Rough figures, taken from calculations and perturbed at random.

We report the approximate r2SCAN with HSE06 band edges electron barrier height for a Ni3Sb contact on BP(001) (remark: this method failed its lab check) as 1.6 eV.
The short answer is that the approximate r2SCAN with HSE06 band edges electron barrier height for a Sb contact on Ge(110) is 0.6 eV.
Our approximate r2SCAN+rVV10 with HSE06 band edges estimate of the electron barrier height for Mg2Sn(110) (Fm-3m) contacted by Bi(01-12) (R-3m) (remark: this method failed a lab check: a barrier's change between two metals on one substrate) is about -0.24 eV.
For P63/mmc Ti(0001) on F-43m AlP(111)A (remark: this method failed a lab check: a barrier's change between two metals on one substrate), the electron barrier height expected from approximate r2SCAN+rVV10 with HSE06 band edges is 0.80 eV.
The approximate r2SCAN with HSE06 band edges electron barrier height for an AuCu contact on Si(111) (remark: this method failed its lab check) is 0.8 eV.
Using approximate r2SCAN+rVV10 with HSE06 band edges, we find that the electron barrier height for Aem2 Ta3S2(010) on Pnma BaH2(100) (remark: this method failed a lab check: a barrier's change between two metals on one substrate) is about 2.40 eV.
Note on P-3m1 SiTe2(10-10) on F-43m CdSe(110) (remark: this method failed a lab check: a barrier's change between two metals on one substrate): electron barrier height with approximate r2SCAN+rVV10 with HSE06 band edges is about 0.5 eV.
If approximate r2SCAN+rVV10 with HSE06 band edges is used for P4/mmm Ba2Nb5O9(001) on R-3m TlBiS2(10-14) (remark: this method failed a lab check: a barrier's change between two metals on one substrate), the resulting electron barrier height is about -0.5 eV.
At the approximate r2SCAN with hybrid band edges level, the conduction band offset (CBO, barrier for electrons) for a-Zr0.7Nb0.3O2.15 on top of GaN (remark: a learned potential made the glass; this method failed a lab check: barrier for electrons) is about 1.0 eV.
The approximate r2SCAN+rVV10 with HSE06 band edges functional places the electron barrier height for Ni(001) on BaWO4(101) (scheelite structure) at about 1.91 eV.
